Surrogate-model predictions

crystal & space group & case & theory & remark & result \\
\hline
monoclinic HfO2 & - & Ca at a site normally held by Hf and the P_Hf substitutional defect on neighbouring sites & ML-HSE06 & shallow levels aren't counted & +1/-1 ionization level above the VBM 1.23 eV \\
silicon & - & Au-on-Si substitution immediately neighbouring an extra Cl atom between lattice sites & ML-HSE06 & shallow levels aren't counted & transition level above valence band (0/-1) 0.88 eV \\
rutile SnO2 & P42/mnm & Ca_Sn-Mo_Sn pair & ML-HSE06 & shallow levels aren't counted & distance of the +2/+1 level below the conduction band 2.77 eV \\
zinc-blende GaAs & - & 1NN complex of the B-on-Ga substitution with the P-on-Ga substitution & ML-HSE06 & shallow levels aren't counted & energy of the +1/0 transition above the valence band top 0.83 eV \\
GaN & - & S(i)(+2), wurtzite & ML-r2SCAN & - & energy barrier for diffusion (excluding formation) 1.21 eV \\
4H-SiC & - & nearest-neighbor pair of Au at a C site and Al at a Si site & ML-predicted HSE06 & shallow levels aren't counted & transition level above valence band (-1/-2) 2.15 eV \\
AlN & P63mc & diffusing O interstitials in charge state +2, wurtzite & ML-r2SCAN & - & rate-limiting migration barrier 2.13 eV \\
alpha-Al2O3 & - & Be_Al-V_O pair & ML-predicted HSE06 & shallow levels aren't counted & thermodynamic charge transition level (+2/+1) from the valence band 0.41 eV \\